Calculated results with some random noise added

monoclinic HfO2 (P21/c), Lu_Hf substitutional defect and substitutional Sr on the Hf site on neighbouring sites / approximate HSE06 (remark: the host may rearrange around Lu_Hf–Sr_Hf(0); the host may rearrange around Sr_Hf(+1)) / pair binding energy (Lu_Hf(-1) + Sr_Hf(+1) → Lu_Hf–Sr_Hf(0)): 1 eV
zinc-blende GaAs (F-43m), nearest-neighbor pair of substitutional Zn on the Ga sublattice and a Cu_Ga substitution / approximate HSE06 / energy released by the reaction Cu_Ga(-1) + Zn_Ga(-1) → Cu_Ga–Zn_Ga(-2): 0.15 eV
4H-SiC (P63mc), single Cl atom replacing C in the first coordination shell of Mg substituting for Si / approximate HSE06 / binding energy of the complex formed via Cl_C(+2) + Mg_Si(-2) → Cl_C–Mg_Si(0): 2.88 eV
β-Ga2O3 (C2/m), Mg in place of one Ga atom next to Mg substituting for Ga / approximate HSE06 / binding energy for E_F pinned at the conduction band's bottom: -0.46 eV
wurtzite GaN, one Zn atom in place of a host Ga atom directly beside Cd substituting for Ga / approximate HSE06 / binding energy, neutral complex from neutral partners: 0.17 eV
rutile SnO2, nearest-neighbor pair of substitutional nitrogen on the oxygen sublattice and a N_O substitution / approximate HSE06 / energy released by the reaction N_O(0) + N_O(+3) → N_O–N_O(+3): 3.81 eV
CaF2 (Fm-3m), La atom occupying a Ca site next to interstitial F / approximate HSE06 / binding energy associated with La_Ca(+1) + F_i(-1) → La_Ca–F_i(0): 1.1 eV
A-type La2O3, complex of Al on the La sublattice and an extra O atom between lattice sites at nearest-neighbour separation / approximate HSE06 / binding energy of the pair in charge state +1: 0.5 eV
silicon, complex of the Ni interstitial and the Ge-on-Si substitution at nearest-neighbour separation / approximate HSE06 (remark: Ge_Si–Ni_i(0) is lower with its parts further apart) / binding energy in the neutral charge state: -0.02 eV
C (Fd-3m), nearest-neighbor pair of a N_C substitution and a N atom occupying a C site / approximate HSE06 / binding energy (positive if they attract) (N_C(0) + N_C(0) → N_C–N_C(0)): 3.57 eV
HfZrO4 (Pc), Zr monovacancy with the F-on-O substitution as its nearest neighbour, an ordered alloy / approximate HSE06 (remark: F_O–v_Zr can rearrange into a lower defect; v_Zr can rearrange into a lower defect) / binding energy with the Fermi level at mid-gap: 1.61 eV
2H-MoS2, Nb on the Mo sublattice paired with one N atom in place of a host S atom at nearest-neighbour distance / approximate HSE06 / complex binding energy for total charge -2: -0.69 eV
hafnon, HfSiO4, nearest-neighbor pair of an yttrium atom occupying a hafnium site and titanium substituting for hafnium / approximate HSE06 / binding energy (Fermi level at the valence band's top): 0.48 eV
alpha-Al2O3, vacancy of Al next to interstitial H / approximate HSE06 (remark: v_Al can rearrange into a lower defect) / binding energy (Fermi level at mid-gap): 2.87 eV
cubic Y2O3, F_O-V_Y complex / approximate HSE06 / binding energy (positive if they attract) (between neutral defects): 3.94 eV
zinc-blende ZnTe, Al on Zn's site next to a vacancy of Zn / approximate HSE06 / charge-conserving binding energy for Al_Zn(+1) + v_Zn(-2) → Al_Zn–v_Zn(-1): 0.6 eV